Rough figures, taken from calculations and perturbed at random

Diffusion of interstitial La in rutile GeO2 (space group P42/mnm) (charge state +3) was studied in approximate hybrid DFT (HSE06) (remark: r2SCAN's barrier changed by -0.31 eV from the smaller supercell to the larger, so it may not be converged in the cell's size; In r2SCAN a form with the displaced host atom further from the guest, or the host further rearranged, lies up to 0.1 eV below the lowest compact form), where its migration barrier in all three dimensions equals 2.06 eV.

Within approximate hybrid DFT (HSE06), N on C's site next to O on C's site in 3C-SiC (space group F-43m) is found to have a complex binding energy for (N_{C}-O_{C})[1+] from N_{C}[1+] + O_{C}[0] (isolated defects minus complex) of -0.21 eV.

Vacancy-assisted diffusion of substitutional Ag on Cu sites in fcc Cu (space group Fm-3m) was studied in approximate DFT (r2SCAN), where its migration barrier in all three dimensions equals 0.62 eV.

Within approximate hybrid DFT (HSE06), a H–Ga defect pair (H_{i}–Ga_{As}) in cubic GaAs is found to have a complex binding energy for (Ga_{As}-H_{i})[1+] from Ga_{As}[0] + H_{i}[1+] (isolated defects minus complex) of 1.19 eV.

Diffusion of interstitial Cl in zinc blende InP (space group F-43m) (charge state -1) was studied in approximate DFT (r2SCAN), where its migration barrier in all three dimensions equals 1.31 eV.

Vacancy-assisted diffusion of substitutional Mn on Zr sites in rock salt ZrN (space group Fm-3m) was studied in approximate DFT (r2SCAN) (remark: The lowest form has the vacancy as far from the guest as the definition allows, so they may repel, and be kept together only by the definition), where its migration barrier in all three dimensions equals 3.44 eV.

An O–Zr defect pair (O_{i}–Zr_{Ga}) in beta-Ga2O3 was studied in approximate hybrid DFT (HSE06), where its (1-/1+) charge transition level above the VBM equals 2.27 eV.

A vacancy–F defect pair (V_{O}–F_{O}) in cubic Y2O3 (space group Ia-3) was studied in approximate hybrid DFT (HSE06), where its (1+/2+) charge transition level above the VBM equals 4.05 eV.

Within approximate hybrid DFT (HSE06), a vacancy–P defect pair (V_{Si}–P_{Si}) in zircon (ZrSiO4) (remark: the host may rearrange around P_Si–v_Si(+2); P_Si–v_Si can rearrange into a lower defect; a lower state of P_Si–v_Si(+2) may be missing; v_Si(0) can rearrange into a lower defect; the host may rearrange around v_Si(0); v_Si can rearrange into a lower defect) is found to have a complex binding energy for (P_{Si}-V_{Si})[2+] from P_{Si}[1+] + V_{Si}[0] + h⁺ (isolated defects minus complex) of 1.38 eV.

W migration by the vacancy mechanism in HfO2 (space group P21/c) (monoclinic, on Hf's site, paired with a vacancy of Hf, charge -2) was studied in approximate hybrid DFT (HSE06) (remark: The r2SCAN search in the smaller supercell gave a path whose top lies 0.2 eV above this path's highest saddle in that same cell), where its migration energy along [0 0 1] equals 3.66 eV.

A vacancy–Sc defect pair (V_{N}–Sc_{Al}) in 2H-AlN was studied in approximate hybrid DFT (HSE06), where its (2+/3+) charge transition level above the VBM equals 1.02 eV.

A Mg–Al defect pair (Mg_{In}–Al_{In}) in bixbyite In2O3 was studied in approximate hybrid DFT (HSE06), where its complex binding energy for Fermi level in the middle of the gap (isolated defects minus complex) equals 0.01 eV.